In place of calculations or measurements, all entries below give a machine-learned model's estimate of what the named method would yield. Some random noise has been added.

With estimated r2SCAN, the interfacial dopant segregation energy for the Na interstitial in the interfacial region of FeGe (FeSi type)/Ge (100) (remark: an idealized interface) is -1.66 eV.
The estimated r2SCAN value of the segregation energy (final minus initial energy as the dopant leaves the semiconductor interior for the best interface site) for the ZrGe2/SiGe (110) interface with the Ti interstitial (remark: an idealized interface) is about -2.60 eV.
For reference, the estimated r²SCAN+rVV10 work of separation after relaxation for Bi (0001) on YOF (0001) with Al at 10.7 atoms per nm² where the two meet (remark: this method failed a lab check: a work of adhesion's change between two substrates) is 0.3 J m⁻².
Method: estimated r2SCAN; property: relaxed work of separation (cost per unit area of detaching the film, with the impurity on the more favourable face); structure: the Pt (111)/YF3 (010) interface after the addition of 9.9 O atoms per square nanometre (remark: not checked against measurements); value: about 0.1 J m⁻².
Turning to Pb (111) on baddeleyite-type ZrO2 (-111) with Ti at a coverage of 1/3 ML trapped beneath the film (remark: not checked against measurements), the estimated r2SCAN impurity-modified work of separation amounts to 0.74 J m⁻².
Checked the estimated HSE06 incremental interstitial binding energy for a single Zr interstitial trapped by the dopant-decorated vacancy GaV in Si (silicon) (remark: all defects neutral) and got about 2.90 eV.
Q: What is the estimated r2SCAN energy of segregation (dopant at the optimal interface site minus dopant in the semiconductor) for an interface between Ti and Si (110) containing the Co_i defect (remark: an idealized interface)? A: -2.67 eV.
Checked the estimated r2SCAN dopant segregation energy (best interface site relative to the semiconductor interior, negative if the interface is preferred) for the NiSi2/Si (110) interface with one O atom in an interstitial position (remark: an idealized interface) and got -0.20 eV.
Estimated HSE06 predicts the pair binding energy (positive means attraction) for neutral defects for the C–Ni complex (C(i)–Ni(Ge)) in tetragonal GeO2 to be 1.87 eV.
For a system consisting of Ge on B's site next to Na on B's site in cubic BAs (F-43m), the estimated HSE06 E_b for neutral pair from neutral constituents (positive means attraction) is 1.8 eV.
With the estimated HSE06 functional, the binding energy E$_b$ for neutral defects (positive = bound) for the B–Fe complex (B$_\text{i}$–Fe$_\text{Si}$) in zinc-blende Si$_{0.5}$Ge$_{0.5}$ (ordered alloy structure) works out to 3.63 eV.
The estimated HSE06 result for the pairing energy (energy released on pairing) for neutral pair from neutral constituents of a defect pair of the Zn interstitial and Si-site N in zinc-blende SiGe (F-43m, alloy with ordered site occupancy) is about 2.1 eV.
